Estimated by a model fitted to DFT

Beryllium at a substitutional site adjacent to bismuth at a substitutional site in diamond-cubic Ge was studied in estimated HSE06, where its binding energy (positive if they attract) (between neutral defects) equals 1.58 eV.
Within surrogate HSE06, yttrium on the silicon site adjacent to a nitrogen vacancy defect in beta-Si3N4 in P63/m is found to have a binding energy (positive if they attract) (Fermi level at mid-gap) of 2.68 eV.
Li on Al's site next to Sn on Al's site in α-Al2O3 in R-3c was studied in ML-HSE06, where its binding energy (positive if they attract) (Li_Al(-2) + Sn_Al(+1) → Li_Al–Sn_Al(-1)) equals 1.2 eV.
Within surrogate HSE06, lithium on the hafnium site adjacent to an oxygen vacancy defect in monoclinic HfO2 in P21/c is found to have a binding energy (positive if they attract) (Li_Hf(-3) + v_O(+2) → Li_Hf–v_O(-1)) of 2.6 eV.
Fluorine on the oxygen site adjacent to phosphorus on the zirconium site in ordered Hf0.5Zr0.5O2 in Pc (ordered arrangement of the alloy atoms) was studied in estimated HSE06, where its binding energy (positive if they attract) (F_O(+1) + P_Zr(+1) → F_O–P_Zr(+2)) equals 0.36 eV.
Within ML-estimated HSE06, phosphorus on the molybdenum site adjacent to manganese at an interstitial site in 2H-MoS2 in P63/mmc is found to have a binding energy (positive if they attract) (Fermi level at the conduction band's bottom) of 0.87 eV.
Within ML-predicted HSE06, indium on the silicon site adjacent to phosphorus on the silicon site in 4H-SiC is found to have a binding energy (positive if they attract) (between neutral defects) of 3.3 eV.
Within surrogate HSE06, N on O's site next to Ta on Si's site in Si2N2O in Cmc21 is found to have a binding energy (positive if they attract) (N_O(-1) + Ta_Si(-1) → N_O–Ta_Si(-2)) of -0.48 eV.
Within ML-HSE06, antimony on the gallium site adjacent to tungsten on the gallium site in beta-Ga2O3 in C2/m is found to have a binding energy (positive if they attract) (Fermi level at the host's own trapped hole's level) of -1.96 eV.
Within surrogate HSE06, boron on the indium site adjacent to fluorine at an interstitial site in c-In2O3 is found to have a binding energy (positive if they attract) (B_In(0) + F_i(-1) → B_In–F_i(-1)) of 0.33 eV.
Within ML-estimated HSE06, antimony on the boron site adjacent to silicon on the boron site in h-BN in P63/mmc is found to have a binding energy (positive if they attract) (between neutral defects) of 0.69 eV.
Germanium on the cadmium site adjacent to tantalum on the cadmium site in cubic CdTe was studied in estimated HSE06, where its binding energy (positive if they attract) (Fermi level at the conduction band's bottom) equals 0.18 eV.
Within estimated HSE06, aluminum at a substitutional site adjacent to manganese at an interstitial site in c-Si is found to have a binding energy (positive if they attract) (Fermi level at mid-gap) of 1.04 eV.
Fluorine on the arsenic site adjacent to zinc on the gallium site in zincblende GaAs was studied in ML-predicted HSE06, where its binding energy (positive if they attract) (Fermi level at mid-gap) equals 1.11 eV.
Sodium on the zirconium site adjacent to niobium on the zirconium site in monoclinic ZrO2 in P21/c was studied in surrogate HSE06, where its binding energy (positive if they attract) (Na_Zr(+1) + Nb_Zr(+1) → Na_Zr–Nb_Zr(+2)) equals 0.01 eV.
Within estimated HSE06, silicon on the tin site adjacent to an oxygen vacancy defect in rutile SnO2 in P42/mnm is found to have a binding energy (positive if they attract) (Si_Sn(0) + v_O(+2) → Si_Sn–v_O(+2)) of 0.85 eV.
Within surrogate HSE06, fluorine at an interstitial site adjacent to sodium at an interstitial site in α-quartz SiO2 is found to have a binding energy (positive if they attract) (between neutral defects) of 6.76 eV.
Within ML-estimated HSE06, antisite indium on the oxygen sublattice adjacent to yttrium on the indium site in InGaZnO4 in P2/m (ordered arrangement of the alloy atoms) is found to have a binding energy (positive if they attract) (In_O(0) + Y_In(0) → In_O–Y_In(0)) of 0.28 eV.
Within ML-predicted HSE06, manganese on the aluminum site adjacent to sulfur on the nitrogen site in 2H-AlN is found to have a binding energy (positive if they attract) (between neutral defects) of 4.03 eV.